{"formula": "CrTiSbO6", "sg": "P4_2nm", "xc": "ML-r2SCAN+U and HSE06", "position of the strongest infrared absorption band [1/cm]": 423}